Bi8CSe3 [R-3m] / ML-DFT (r2SCAN) / imaginary dielectric function ε2 (interband only) at 0.75 eV: 28.4
VWSi2 [Cmme] / ML-DFT (r2SCAN) / imaginary dielectric function ε2 (interband only) at 0.75 eV: 35.4
NiPd9Cu2 [P4/mmm] / ML-DFT (r2SCAN) / imaginary dielectric function ε2 (interband only) at 0.75 eV: 61
Ir2ZnSi4 [No. 166] / ML-DFT (r2SCAN) / imaginary dielectric function ε2 (interband only) at 0.75 eV: 33.6
Ba2Pd2Ge3 [Cmcm] / ML-DFT (r2SCAN) / imaginary dielectric function ε2 (interband only) at 0.75 eV: 24.2
Sc6Au2Zn [No. 71] / ML-DFT (r2SCAN) / imaginary dielectric function ε2 (interband only) at 0.75 eV: 46.3
ErNiIn2 [No. 63] / ML-DFT (r2SCAN) / imaginary dielectric function ε2 (interband only) at 0.75 eV: 28.4
GdZn3 [No. 221] / ML-DFT (r2SCAN) / imaginary dielectric function ε2 (interband only) at 0.75 eV: 42.4
Mo6SbS8 [R-3] / ML-r2SCAN+rVV10 / imaginary dielectric function ε2 (interband only) at 0.75 eV: 8.7
Y3Mg3Ag2Al [No. 189] / ML-DFT (r2SCAN) / imaginary dielectric function ε2 (interband only) at 0.75 eV: 41.5
Mo2PtS6 [No. 12] / ML-r2SCAN+rVV10 / imaginary dielectric function ε2 (interband only) at 0.75 eV: 8.4
TiCo4Ge2 [No. 136] / ML-DFT (r2SCAN) / imaginary dielectric function ε2 (interband only) at 0.75 eV: 50.2
PdP2 [Cmce] / ML-DFT (r2SCAN) / imaginary dielectric function ε2 (interband only) at 0.75 eV: 9.6
ScMn2Sb2 [P4/nmm] / ML-DFT (r2SCAN) / imaginary dielectric function ε2 (interband only) at 0.75 eV: 25.5
Ba3YNi6P4 [No. 166] / ML-DFT (r2SCAN) / imaginary dielectric function ε2 (interband only) at 0.75 eV: 26.7
Sr2Pt4AgAs3 [No. 115] / ML-DFT (r2SCAN) / imaginary dielectric function ε2 (interband only) at 0.75 eV: 21.6
Ca2Rh3GaAl4 [No. 115] / ML-DFT (r2SCAN) / imaginary dielectric function ε2 (interband only) at 0.75 eV: 60
BaTa5AlGa2Au2 [R3m] / ML-DFT (r2SCAN) / imaginary dielectric function ε2 (interband only) at 0.75 eV: 32.6
ZrAl4Zn3Mo16 [No. 6] / ML-DFT (r2SCAN) / imaginary dielectric function ε2 (interband only) at 0.75 eV: 58
TiNb3C4 [No. 166] / ML-DFT (r2SCAN) / imaginary dielectric function ε2 (interband only) at 0.75 eV: 26.2
La2Ti4Ga3 [No. 64] / ML-DFT (r2SCAN) / imaginary dielectric function ε2 (interband only) at 0.75 eV: 45.7
Ba6MgAl2 [No. 71] / ML-DFT (r2SCAN) / imaginary dielectric function ε2 (interband only) at 0.75 eV: 32.8
Ba7GaBi10Sb [P4/mmm] / ML-r2SCAN+rVV10 / imaginary dielectric function ε2 (interband only) at 0.75 eV: 28.4
SnSe [No. 160] / ML-DFT (r2SCAN) / imaginary dielectric function ε2 (interband only) at 0.75 eV: 16.6
HfRh2Ru5 [No. 139] / ML-DFT (r2SCAN) / imaginary dielectric function ε2 (interband only) at 0.75 eV: 113
Ca8CuSn4Pd2Pt8 [P-3m1] / ML-DFT (r2SCAN) / imaginary dielectric function ε2 (interband only) at 0.75 eV: 38.7
DyZr2Ni [No. 99] / ML-DFT (r2SCAN) / imaginary dielectric function ε2 (interband only) at 0.75 eV: 60
La2Rh4SnSi3 [No. 115] / ML-DFT (r2SCAN) / imaginary dielectric function ε2 (interband only) at 0.75 eV: 48.5
Ca2NiGa8 [P4/mmm] / ML-DFT (r2SCAN) / imaginary dielectric function ε2 (interband only) at 0.75 eV: 64
Ca4ZnGa3 [No. 25] / ML-DFT (r2SCAN) / imaginary dielectric function ε2 (interband only) at 0.75 eV: 28.1
Mg5Au3 [No. 139] / ML-DFT (r2SCAN) / imaginary dielectric function ε2 (interband only) at 0.75 eV: 59
HfZr2GaCo8Si4 [No. 6] / ML-DFT (r2SCAN) / imaginary dielectric function ε2 (interband only) at 0.75 eV: 27.3